| Crystal | Space group | Method | Estimated E$_g$ [eV] |
|---|---|---|---|
| Li2Ta2SnGe4O16 | C2/c | ML-r²SCAN | 4.2 |